Surrogate-model predictions

According to ML-predicted r²SCAN+rVV10, Y2Si2O7 (110) covered by TiAl (101) (remark: this method failed a lab check: a work of adhesion's change between two substrates) has a work of separation of 1.2 J/m².
At the ML-predicted r²SCAN+rVV10 level, a rhombohedral As (0001)/cubic Pb (110) junction shows a work of separation of 0.56 J/m².
At the ML-predicted r²SCAN+rVV10 level, a cubic CoAl (110)/cubic InP (110) junction (remark: this method failed a lab check: work of separation) shows a work of separation of 2.22 J/m².
According to ML-predicted r²SCAN+rVV10, a cubic Rb2TeCl6 (110)/cubic Cs2PbCl6 (110) junction has a work of separation of 0.31 J/m².
According to ML-predicted r²SCAN+rVV10, F-43m InP(100) on Fd-3m C(100) has a work of separation of 3.73 J/m².
According to ML-predicted r²SCAN+rVV10, a monoclinic NbSb2 (10-1)/tetragonal Hf3Te2 (001) junction has a work of separation of 0.4 J/m².
At the ML-predicted r²SCAN+rVV10 level, Pn-3m Cu2O(111) on I-42d AgGaSe2(103) shows a work of separation of 1.12 J/m².
At the ML-predicted r²SCAN+rVV10 level, Zr-terminated SrZrO3 (010) covered by Co (0001) (remark: this method failed a lab check: a work of adhesion's change between two substrates) shows a work of separation of 1.55 J/m².
According to ML-predicted r²SCAN+rVV10, a cubic Au (111)/rhombohedral KDyS2 (0001) junction (remark: this method failed a lab check: work of separation) has a work of separation of 0.39 J/m².
According to ML-predicted r²SCAN+rVV10, a cubic InP (111)B/hexagonal CdS (0001)A junction has a work of separation of 2.02 J/m².
At the ML-predicted r²SCAN+rVV10 level, P63/mmc Ti2GaC(0001) on Fm-3m Cs2TeCl6(100) (remark: this method failed a lab check: work of separation) shows a work of separation of 0.75 J/m².
According to ML-predicted r²SCAN+rVV10, an orthorhombic ZrSi2 (001)/rhombohedral PdCoO2 (0001) junction has a work of separation of 5.14 J/m².
According to ML-predicted r²SCAN+rVV10, a cubic HfO2 (110)/orthorhombic ZrO2 (110) junction has a work of separation of 3.77 J/m².
At the ML-predicted r²SCAN+rVV10 level, a tetragonal CoPt (101)/orthorhombic CaSO4 (100) junction (remark: this method failed a lab check: work of separation) shows a work of separation of 0.44 J/m².
According to ML-predicted r²SCAN+rVV10, Pm-3m FeNi3(100) on P42/mnm MoO2(001) has a work of separation of 3.09 J/m².
According to ML-predicted r²SCAN+rVV10, a cubic Li3Sb (111)/orthorhombic PbO (100) junction has a work of separation of 0.36 J/m².
At the ML-predicted r²SCAN+rVV10 level, Fm-3m Mg2Sn(111) on P-3m1 Tm2O2S(0001) shows a work of separation of 1.02 J/m².
At the ML-predicted r²SCAN+rVV10 level, P63/mmc Tc(0001) on Pm-3n Mo3Ge(100) shows a work of separation of 4.45 J/m².
At the ML-predicted r²SCAN+rVV10 level, a tetragonal TaNi2 (110)/tetragonal Ca4P2O (001) junction (remark: this method failed a lab check: work of separation) shows a work of separation of 1.69 J/m².
According to ML-predicted r²SCAN+rVV10, a hexagonal NbSe2 (0001)/hexagonal Ti2InN (10-10) junction has a work of separation of 1.32 J/m².
At the ML-predicted r²SCAN+rVV10 level, a cubic ThTe (111)/cubic ZrN (100) junction shows a work of separation of 1.5 J/m².
At the ML-predicted r²SCAN+rVV10 level, a cubic TaN (100)/orthorhombic BaPd (111) junction shows a work of separation of 1.32 J/m².
At the ML-predicted r²SCAN+rVV10 level, a cubic TaC (100)/orthorhombic CoGe2 (110) junction shows a work of separation of 2.35 J/m².
According to ML-predicted r²SCAN+rVV10, a cubic TmTl (110)/cubic Na (110) junction has a work of separation of 0.98 J/m².